# Surrogate-model predictions for real and hypothetical materials (not first-principles results)

compound  symmetry  theory  lowest plasmon [eV]
Zr8Mg4SiNb3  P-3m1  ML-r2SCAN  15.9
LaCaGa  I4mm  ML-r2SCAN  11.3
BInBi  Cmcm  ML-r²SCAN+rVV10  13.9
Al4Au3RhCa2  P-4m2  ML-r2SCAN  12.6
W2MoV3Ti3Ba  Cmcm  ML-r2SCAN  11.1
CeMgSn  Pnma  ML-r2SCAN  12.6
Zr4Mn2Ga6B3Ru3  R-3m  ML-r2SCAN  18.1
Ca2Zn4Mg3Al  P2/m  ML-r2SCAN  11.5
RhSnHfSc  P4mm  ML-r2SCAN  13.9
Hf2PtZr  Cmcm  ML-r2SCAN  15.6
Sr6Ru5Ag  R3  ML-r2SCAN  8.0
La3Ge7Rh4  P-6m2  ML-r2SCAN  15.1
In2PdRu  P4/mmm  ML-r2SCAN  12.9
MgCu11Pt2O12  P-31m  ML-r2SCAN  6.1
Pd3MoAu4  R-3m  ML-r2SCAN  18.1
Zn2Ag5Ti  Immm  ML-r2SCAN  9.5